Machine-learning estimates for real and hypothetical materials

According to ML-r2SCAN meta-GGA, zirconium in ruthenium at 850 K has a free energy of segregation to grain boundaries of -0.6 eV. According to ML-r2SCAN meta-GGA, barium in copper at 750 K has a free energy of segregation to grain boundaries of -2.3 eV. At the ML-r2SCAN meta-GGA level, technetium in silver at 750 K shows a free energy of segregation to grain boundaries of 0.0 eV. At the ML-r2SCAN meta-GGA level, niobium in tungsten at 700 K shows a free energy of segregation to grain boundaries of -0.3 eV. At the ML-r2SCAN meta-GGA level, tin in molybdenum at 750 K shows a free energy of segregation to grain boundaries of -0.9 eV. According to ML-r2SCAN meta-GGA, technetium in aluminum at 500 K has a free energy of segregation to grain boundaries of -0.3 eV. At the ML-r2SCAN meta-GGA level, Tl in Pd at 750 K shows a free energy of segregation to grain boundaries of -0.3 eV. At the ML-r2SCAN meta-GGA level, chromium in palladium at 600 K shows a free energy of segregation to grain boundaries of -0.1 eV. According to ML-r2SCAN meta-GGA, Ca in Ti at 700 K has a free energy of segregation to grain boundaries of -0.3 eV. At the ML-r2SCAN meta-GGA level, Rh in Ru at 550 K shows a free energy of segregation to grain boundaries of -0.2 eV. According to ML-r2SCAN meta-GGA, Pt in Ir at 550 K has a free energy of segregation to grain boundaries of -0.3 eV. According to ML-r2SCAN meta-GGA, oxygen in tantalum at 600 K has a free energy of segregation to grain boundaries of -1.4 eV. At the ML-r2SCAN meta-GGA level, cobalt in rhodium at 650 K shows a free energy of segregation to grain boundaries of -0.2 eV. According to ML-r2SCAN meta-GGA, Ga in Co at 900 K has a free energy of segregation to grain boundaries of -0.2 eV. According to ML-r2SCAN meta-GGA, oxygen in copper at 700 K has a free energy of segregation to grain boundaries of -0.8 eV. At the ML-r2SCAN meta-GGA level, iron in silver at 400 K shows a free energy of segregation to grain boundaries of -0.1 eV. At the ML-r2SCAN meta-GGA level, barium in titanium at 500 K shows a free energy of segregation to grain boundaries of -0.6 eV. According to ML-r2SCAN meta-GGA, Hg in Ag at 550 K has a free energy of segregation to grain boundaries of -0.1 eV. According to ML-r2SCAN meta-GGA, gold in palladium at 700 K has a free energy of segregation to grain boundaries of -0.1 eV. According to ML-r2SCAN meta-GGA, lead in silver at 800 K has a free energy of segregation to grain boundaries of -0.3 eV. According to ML-r2SCAN meta-GGA, niobium in nickel at 500 K has a free energy of segregation to grain boundaries of -0.6 eV. At the ML-r2SCAN meta-GGA level, tin in rhodium at 800 K shows a free energy of segregation to grain boundaries of -0.5 eV. At the ML-r2SCAN meta-GGA level, germanium in copper at 550 K shows a free energy of segregation to grain boundaries of -0.4 eV. According to ML-r2SCAN meta-GGA, antimony in iridium at 900 K has a free energy of segregation to grain boundaries of -1.0 eV.